Q: What does ML-r2SCAN with HSE06 band edges give for Mn on Rh's site in AlRhO3 in P63/mmc (remark: further charges may be stable)?
A: The transition level ε(+1/0) measured from the VBM is 1.22 eV.

Task: estimate the ML-DFT (r2SCAN) result for the a-SiO$_2$/a-HfO$_2$ interface with Ge–Sc oxide interlayer (cation ratio 75:25) (remark: a learned potential made the glass; this method failed a lab check; the HfO2 is largely crystalline).
Answer: threshold voltage shift ΔV$_{th}$ -0.074 V

Q: What does ML-r2SCAN+rVV10 with HSE06 band edges give for δ-Ni$_2$Si(001) deposited on orthorhombic Sr$_2$In$_2$O$_5$(100) (remark: this method failed a lab check)?
A: The E$_c$ − E$_F$ at the interface is 0.72 eV.

Task: estimate the ML-r2SCAN+rVV10 result for non-crystalline Y$_{46}$Hf$_{11}$Si$_{37}$O$_6$ (at.%, 2.226 g/cm3) (remark: a learned potential made the glass).
Answer: energy of formation ΔE$_f$ -0.85 eV atom⁻¹

Q: What does ML-r2SCAN with HSE06 band edges give for LaRu$_2$ on top of zinc telluride (001) (remark: this method failed a lab check)?
A: The E$_c$ − E$_F$ at the interface is 0.62 eV.

Q: What does ML-DFT (r2SCAN) give for non-crystalline La$_{0.55}$Si$_{0.32}$Ti$_{0.13}$O$_{1.39}$N$_{0.23}$ (remark: a learned potential made the glass)?
A: The per-atom formation energy is -3.14 eV atom⁻¹.

Q: What does ML-r2SCAN+rVV10 with HSE06 band edges give for a film of tetragonal zinc diphosphide (001) on cubic indium oxide (100)?
A: The valence band offset ΔE$_v$ (positive if lower in In$_2$O$_3$) is 2.10 eV.

Task: estimate the ML-r2SCAN+rVV10 result for amorphous Si42Y22La22Al14 oxide (remark: a learned potential made the glass).
Answer: Young's modulus 87 GPa

Q: What does ML-hybrid DFT (HSE06) give for Ni6Fe2O9 in R-3?
A: The predicted VBM–CBM gap is 3.42 eV.

Task: estimate the ML-DFT (r2SCAN) result for a C2 V3 W3(0001) slab in R-3m, rhombohedral.
Answer: sulfur adsorption energy calculated with the r²SCAN functional -3.47 eV

Task: estimate the ML-r2SCAN+rVV10 result for lead metastannate in R-3, rhombohedral.
Answer: mean κ$_{lat}$ at 300 K with no phonon–isotope scattering (r2SCAN phonon BTE) 9.1 W/(m·K)

Task: estimate the ML model of a learned potential result for non-crystalline Si$_{0.51}$Sr$_{0.49}$O$_{1.043}$N$_{0.311}$.
Answer: mass density 3.67 g/cm3